Estimates, from a fitted model

Columns: ML-estimated forbidden gap [eV]; ML-estimated average atomic volume [Å³]; ML-estimated shear modulus [GPa]; ML-estimated highest zone-centre phonon frequency [cm⁻¹]
La3Br6Cl 1.55 32 12 220
Cs3Bi1.19Sb0.81Br9 2.40 38 7.3 210
NaBa2CaF7 10.12 16.0 29 440
Ge2.4Si0.6Bi3O10.5 3.87 14.4 39 970
Cu6PO5Br 2.49 13.3 23 870
TmTeI 2.15 37 14 170
AgIn3S5 1.76 23 21 350
P0.83InAs0.17 1.20 26 33 330
LiTiTl3Se4 1.49 27 10 390
YMg2.95Sr0.05N3 3.07 12.9 90 620
Li2Nb4O11 3.74 11.4 59 910
Ba3Bi2S6 1.41 29 22 280
SrLiPO4 7.70 12.4 39 1100
Nd8Sb2S15 2.08 23 33 340
Ca2CoLi2(SeO)2 2.14 15.9 34 610
CoFeMn2O4 (Fm-3m, No. 225) 2.46 10.8 51 520
AgB3CuF12 3.84 12.3 10 1200
CuIn0.85Al0.15Se2 1.17 24 23 320
Ba2GdInS5 2.90 26 26 360
Rb2BaTa2Se11 1.60 30 10 290
Sr3Ta3Si3S6N7 2.54 17.5 43 980
Lu2MnCuO6 1.38 10.9 77 660
Sn2AgBiSe6 0.90 27 15 220
Ca4.85Sr0.15As4 1.19 25 29 270